Ca(OH)Br·2H2O (P4/nmm); ML-HSE06 hybrid DFT; estimated energy band gap 6.34 eV